crystal  space group  case  method  defect formation energy [eV]
AgSr2InS4  I-42m  neutral indium vacancy, In-rich growth conditions  ML-DFT-r2SCAN  4.26
Yb2Pd5In5  Pmmm  neutral indium vacancy, In-rich growth conditions  ML-DFT-r2SCAN  1.52
Y5Si3C  P63/mcm  neutral carbon vacancy, C-rich growth conditions  ML-DFT-r2SCAN  0.18
TaAu5Al  P-3m1  neutral Au vacancy, Au-rich  ML-DFT-r2SCAN  0.54
CuCo2GaS4  I-42m  neutral copper vacancy, Cu-rich growth conditions  ML-DFT-r2SCAN  0.90
BaSrV2O7  C2/m  neutral oxygen vacancy, O-rich growth conditions  ML-DFT-r2SCAN  4.90
ZrTaMn6Bi6C  Pmmm  neutral Zr vacancy, Zr-rich  ML-DFT-r2SCAN  2.19
ScHf2N3  C2/m  neutral nitrogen vacancy, N-rich growth conditions  ML-DFT-r2SCAN  4.15
Ti2PbNb  P63/mmc  neutral titanium vacancy, Ti-rich growth conditions  ML-DFT-r2SCAN  1.63
LiCaMg4Cr4Si5O20(AsO4)  I-4c2  neutral oxygen vacancy, O-rich growth conditions  ML-r2SCAN+U  3.05
Ni9Ga6Si10  Imm2  neutral nickel vacancy, Ni-rich growth conditions  ML-DFT-r2SCAN  0.73
K4Pu3ZrSe8  R-3m  neutral selenium vacancy, Se-rich growth conditions  ML-r2SCAN+rVV10  4.47
Sc2Zn3Sn2  Pbam  neutral Zn vacancy, Zn-rich  ML-DFT-r2SCAN  0.38
Ac3AlTe6  Cmc21  neutral Al vacancy, Al-rich  ML-DFT-r2SCAN  3.44
B2SbP  I-42d  neutral boron vacancy, B-rich growth conditions  ML-DFT-r2SCAN  2.49
Y8MnCd3Se16  P-4m2  neutral selenium vacancy, Se-rich growth conditions  ML-r2SCAN+rVV10  3.50
ScSbS3  P21/c  neutral antimony vacancy, Sb-rich growth conditions  ML-r2SCAN+rVV10  2.07
MgSi  Pnma  neutral silicon vacancy, Si-rich growth conditions  ML-DFT-r2SCAN  0.96
Sr2SnS4  Cmmm  neutral sulfur vacancy, S-rich growth conditions  ML-DFT-r2SCAN  2.23
ZnCuGe2Bi4O13  P-1  neutral oxygen vacancy, O-rich growth conditions  ML-DFT-r2SCAN  0.13
Ba2LaYAg2Se3S3  P-4  neutral silver vacancy, Ag-rich growth conditions  ML-DFT-r2SCAN  0.80
Ca2AgZn6  Fm-3m  neutral zinc vacancy, Zn-rich growth conditions  ML-DFT-r2SCAN  0.58
Fe2IrGe  F-43m  neutral iridium vacancy, Ir-rich growth conditions  ML-DFT-r2SCAN  0.56
CrIrPt2  P4/mmm  neutral iridium vacancy, Ir-rich growth conditions  ML-DFT-r2SCAN  1.37